These calculated values have been blurred a little, so none is exact

At the approximate HSE06 level, the complex formed by F in an interstitial position and a substitutional vanadium impurity at the Si site in 4H-SiC (P6₃mc) shows a binding energy (positive if they attract) (Fermi level at mid-gap) of 0.61 eV.